Machine-learning estimates, not calculations

[estimated r2SCAN+rVV10] orthorhombic V3B4(001) grown on body-centered cubic V(100): interfacial work of separation = 7.1 J m-2
[estimated r2SCAN+rVV10] cubic ZrMo2(110) grown on trigonal Ta2C(0001): interfacial work of separation = 4.7 J m-2
[estimated r2SCAN+rVV10] tetragonal Zr3GeO8(001) grown on scheelite-type CaWO4(001): interfacial work of separation = 2.3 J m-2
[estimated r2SCAN+rVV10] P6/mmm ZrB2(0001) on Fm-3m Pt(100): interfacial work of separation = 6.7 J m-2
[estimated r2SCAN+rVV10] cubic ZnSe(100) grown on C54 RuAl2(001): interfacial work of separation = 1.1 J m-2
[estimated r2SCAN+rVV10] cubic MgAg(111) grown on cubic SiC2N4(111) (remark: this method failed a lab check: work of separation): interfacial work of separation = 1.3 J m-2
[estimated r2SCAN+rVV10] Pm-3m Ni3Si(100) on P4/mmm Ba2Nb5O9(001): interfacial work of separation = 1.9 J m-2
[estimated r2SCAN+rVV10] rhombohedral InF3(01-12) grown on hexagonal WSe2(0001): interfacial work of separation = 0.3 J m-2
[estimated r2SCAN+rVV10] Nb(110) coating on TaB(101) (remark: this method has passed no lab check, and failed one on pairs that react): interfacial work of separation = 4.6 J m-2
[estimated r2SCAN+rVV10] cubic FeRh(110) grown on tetragonal GeO2(100) (remark: this method failed a lab check: work of separation): interfacial work of separation = 2.6 J m-2
[estimated r2SCAN+rVV10] TiSi2(010) [Fddd] grown on cubic HfO2(111) (remark: this method failed a lab check: work of separation): interfacial work of separation = 1.1 J m-2
[estimated r2SCAN+rVV10] cubic YZn(100) grown on NaCl-type KI(100) (remark: this method failed a lab check: work of separation): interfacial work of separation = 0.4 J m-2
[estimated r2SCAN+rVV10] body-centered cubic Nb(111) grown on CsCl-type TbMg(111): interfacial work of separation = 2.7 J m-2
[estimated r2SCAN+rVV10] P6/mmm YSi2(10-11) on Pm-3m MgAu(111): interfacial work of separation = 1.8 J m-2
[estimated r2SCAN+rVV10] P6/mmm ZrB2(11-20) on Pm-3m ScAl3(100): interfacial work of separation = 3.2 J m-2
[estimated r2SCAN+rVV10] B2 LiTl(110) grown on orthorhombic CuTe(001): interfacial work of separation = 0.7 J m-2
[estimated r2SCAN+rVV10] Pm-3m VIr3(110) on P-4m2 InGaSb2(100) [zincblende (110)] (remark: this method failed a lab check: work of separation): interfacial work of separation = 3 J m-2
[estimated r2SCAN+rVV10] Sc(0001) on LiTaO3(10−10) (lithium niobate structure) (remark: this method failed a lab check: a work of adhesion's change between two substrates): interfacial work of separation = 2.3 J m-2
[estimated r2SCAN+rVV10] Cmce Ga(001) on P21/m In6S7(001) (remark: this method failed a lab check: work of separation): interfacial work of separation = 0.8 J m-2
[estimated r2SCAN+rVV10] monoclinic Lu2WO6(101) grown on cubic Cu3VS4(110): interfacial work of separation = 1 J m-2
[estimated r2SCAN+rVV10] body-centered cubic Mo(100) grown on tetragonal Mn2Au(110): interfacial work of separation = 3.4 J m-2
[estimated r2SCAN+rVV10] tetragonal NbTe4(100) grown on cubic Ge(110) (remark: this method failed a lab check: work of separation): interfacial work of separation = 0.8 J m-2
[estimated r2SCAN+rVV10] Cu(111) coating on diamond-structured C(001) (remark: this method failed its lab check): interfacial work of separation = 2.7 J m-2
[estimated r2SCAN+rVV10] α-Co2Si(100) grown on monoclinic La2SiO5(100) (remark: this method failed a lab check: work of separation): interfacial work of separation = 1.6 J m-2
[estimated r2SCAN+rVV10] hexagonal Si3N4(0001) grown on rhombohedral CdCl2(0001): interfacial work of separation = 0.3 J m-2
[estimated r2SCAN+rVV10] Pbam Y4C5(110) on P-3m1 La2O2S(0001) (remark: this method failed a lab check: work of separation): interfacial work of separation = 1.2 J m-2
[estimated r2SCAN+rVV10] A15 Nb3Au(100) grown on cubic MgS(100) (remark: this method failed a lab check: work of separation): interfacial work of separation = 1.5 J m-2
[estimated r2SCAN+rVV10] MAX-phase Ti2GaN(0001) grown on trigonal Sc2C(0001): interfacial work of separation = 3.4 J m-2
[estimated r2SCAN+rVV10] trigonal SrMg2Bi2(0001) grown on trigonal BaMg2P2(0001): interfacial work of separation = 0.8 J m-2
[estimated r2SCAN+rVV10] cubic Ti2C(111) grown on tetragonal K2UO4(001) (remark: this method failed a lab check: work of separation): interfacial work of separation = 1.9 J m-2
[estimated r2SCAN+rVV10] face-centered cubic Au(110) grown on tetragonal Ti4O5(100): interfacial work of separation = 2.4 J m-2
[estimated r2SCAN+rVV10] C2/m CoGe(001) on Fm-3m GeTe(100) (remark: this method failed a lab check: work of separation): interfacial work of separation = 2.2 J m-2